amorphous Ga29S71 by ML-r2SCAN+D3 (remark: a learned potential made the glass) -> formation energy -0.41 eV/atom